Estimated by a model fitted to DFT

A La–O defect pair (La(Hf)–O(i)) in monoclinic HfO2 was studied in surrogate HSE06, where its binding energy of the complex (neutral pair from neutral constituents, positive = bound) equals 1.09 eV.